Machine-learning estimates for real and hypothetical materials (not calculations).

When melt-quenched amorphous Ge<sub>0.14</sub>S<sub>0.86</sub> is calculated with ML-r2SCAN with HSE06's shift (remark: a learned potential made the glass; this method failed a lab check), the predicted Tauc gap is 2.45 eV.

When the single-layer PbI<sub>2</sub>/HfSiS interface is calculated with ML-r2SCAN+rVV10 with HSE06 band edges (remark: this method failed a lab check), the electron barrier is 0.48 eV.

When the PdSn<sub>3</sub>–α-Ga<sub>2</sub>O<sub>3</sub>(0001) interface is calculated with ML-r2SCAN, the interface energy is 1.08 J/m².

We ran ML-r2SCAN on a learned potential's paths on vacancy-mediated Li self-diffusion in lithium metatitanate (Li<sub>2</sub>TiO<sub>3</sub>) (Cmc2<sub>1</sub>, #36) (ion charge: 3, path: the easiest) and found that its migration barrier is 0.66 eV.

When AgNiInF<sub>6</sub> (P-31c, #163) is calculated with ML-r2SCAN+U, the hole mass is 7.6 m_e.

When monoclinic Ba<sub>2</sub>ZnO<sub>3</sub>(001) with a tetragonal NdOBr(001) overlayer is calculated with ML-r2SCAN+rVV10 (remark: this method failed a lab check), the work of separation is 0.37 J/m².

When melt-quenched amorphous SiAlO<sub>x</sub>N<sub>y</sub> (Si:Al = 50:50, O:N = 50:50) is calculated with ML-r2SCAN+rVV10 (remark: a learned potential made the glass), the Young's modulus is 184 GPa.

When a neutral O vacancy (V<sub>O</sub>) in indium monoxide (InO) (C2/m, #12) (O-rich growth conditions) is calculated with ML-r2SCAN+rVV10, the defect formation energy is 4.03 eV.

When Li3La(BO3)2 (P21/c) is calculated with ML-HSE06, the energy of formation is -2.72 eV per atom.

We ran ML-r2SCAN+rVV10 on amorphous Zr94Bi6 oxide (remark: a learned potential made the glass) and found that its Young's modulus is 135 GPa.

When BiCrSe<sub>3</sub> (Pnma, #62) is calculated with ML-r2SCAN (remark: without LO-TO splitting), the top optical phonon is 259 cm⁻¹.

We ran ML-HSE06 on Na<sub>2</sub>Sb<sub>2</sub>P<sub>3</sub>IrS<sub>12</sub> (C2/c, #15) and found that its predicted band gap is 2.72 eV.

When As4SnB2 (I4/mmm) is calculated with ML-r2SCAN, the predicted band gap is 0.00 eV.

We ran ML-r2SCAN on melt-quenched amorphous HfAlO<sub>x</sub>N<sub>y</sub> (Hf:Al = 88:12, O:N = 87:13) (remark: a learned potential made the glass) and found that its static dielectric constant is 19.6.

When the (10-2) surface of Li3CuGa4Ge8O24 (C2) is calculated with ML-r2SCAN, the surface energy is 0.91 J/m².

When AgAl<sub>2</sub> (I4/mcm, #140) is calculated with ML-r2SCAN (remark: without LO-TO splitting), the top optical phonon is 317 cm⁻¹.

We ran ML-r2SCAN+rVV10 on melt-quenched amorphous B<sub>0.33</sub>Zn<sub>0.28</sub>W<sub>0.26</sub>In<sub>0.13</sub>O<sub>1.75</sub> (remark: a learned potential made the glass) and found that its Young's modulus is 55 GPa.

We ran ML-r2SCAN on a (101)-oriented surface of WRhIr (P2<sub>1</sub>/m, #11) and found that its adsorption energy of H2O by r2SCAN is -0.75 eV.

When Cu alloyed with Ba (T = 850 K) is calculated with ML-r2SCAN, the free energy of segregation to grain boundaries is -2.26 eV.

When melt-quenched amorphous Ge<sub>0.18</sub>Si<sub>0.31</sub>Se<sub>0.51</sub> is calculated with ML-r2SCAN+rVV10 (remark: a learned potential made the glass), the Young's modulus is 27.3 GPa.

We ran ML-DD-RSH-CAM on Pm on Sr's site in SrCa3Ge2 (Pmc21) (remark: further charges may be stable; 4f levels left out) and found that its transition level above valence band (0/-1) is 0.97 eV.

When a (010)-oriented surface of CsCuZrSe<sub>3</sub> (Cmcm, #63) is calculated with ML-r2SCAN, the ionization potential is 1.58 eV.

When a (001)-oriented surface of La<sub>6</sub>Te<sub>3</sub>As<sub>2</sub>N (Pm, #6) is calculated with ML-RPBE, the adsorption energy of H by RPBE is -0.59 eV.

We ran ML-r2SCAN on Sb and Pt on each other's sites in Ba2Pt4Ge3Sb (P-4m2) (charge: 0) and found that its energy to exchange two nearby atoms is 1.10 eV.

When monolayer HfSe2 on AuIn2(111) is calculated with ML-r2SCAN+rVV10, the unrelaxed work of separation is 0.48 J/m².

When a (001)-oriented surface of GaPCl (Pbca, #61) is calculated with ML-r2SCAN+rVV10, the ionization potential is 6.76 eV.

When the a-Sc<sub>2</sub>Ti<sub>2</sub>O<sub>7</sub>–single-layer WS<sub>2</sub> interface is calculated with ML-r2SCAN with hybrid band edges (remark: a learned potential made the glass; this method failed a lab check), the electron barrier is 0.85 eV.

When In(101) on TiO2-ended BaTiO3(001) (cubic perovskite structure) is calculated with ML-r2SCAN+rVV10 with HSE06 band edges, the electron barrier is -0.09 eV.

When Li<sub>8</sub>In<sub>3</sub>IrRh<sub>3</sub>Au (F-43m, #216) is calculated with ML-PBEsol + SOC, the resistivity at 300 K is 14.5 μΩ cm.

We ran ML-r2SCAN on Ce<sub>5</sub>Si<sub>4</sub> (P4<sub>1</sub>2<sub>1</sub>2, #92) and found that its shear modulus is 35.1 GPa.

We ran ML-r2SCAN on AgAsP<sub>2</sub>S<sub>6</sub> (Fdd2, #43) (remark: without LO-TO splitting) and found that its top optical phonon is 606 cm⁻¹.

When a (0001)-oriented surface of RbHf<sub>3</sub>N<sub>4</sub> (R-3m, #166) is calculated with ML-r2SCAN, the work function is 2.46 eV.